Read every value below as a machine-learned estimate of what the stated method would give, not as a calculation or measurement. Some random noise has been added.

As for the Ge_Si substitutional defect directly beside Cu occupying one Si site in silicon (remark: all defects neutral), the binding energy with ML-estimated HSE06 comes out at 0.2 eV.
Our ML-estimated HSE06 estimate of the neutral-state binding energy for a single Al atom replacing Si paired with interstitial Ta at nearest-neighbour distance in SiGe is about 1.4 eV.
The ML-estimated HSE06 number for the pairing energy (isolated neutral defects minus neutral pair, positive if bound) of the first-neighbour pair formed by the Cr interstitial and Ag substituting for Ge in SiGe, ordered as zinc blende (the real alloy is random) is about 1.8 eV.
In the case of Si with one vanadium atom in an interstitial position sitting right next to Ag at an interstitial site (remark: all defects neutral), the pairwise binding energy from ML-estimated HSE06 is 0.72 eV.
What does ML-estimated HSE06 give for the total binding energy (energy released on assembling the neutral cluster from isolated neutral defects) of a vacancy decorated with three Sn on adjacent substitutional sites in Ge (Fd-3m)? 1.6 eV.
Evaluating the sequential binding energy (energy with which the preformed neutral cluster holds one further neutral interstitial) for interstitial Ti bound to the As2V complex in Ge with ML-estimated HSE06 gives 3.1 eV.
For the nearest-neighbour pair of the Sc_Si substitutional defect and an extra Ti atom between lattice sites in silicon, the ML-estimated HSE06 binding energy (separated minus paired, all defects neutral) is about 2.2 eV.
The ML-estimated HSE06 prediction for the pair stabilization energy (energy saved by combining two neutral defects into a neutral complex) of the Pd_i defect next to the Ru interstitial in SiGe, ordered as zinc blende (the real alloy is random) is about 1.1 eV.
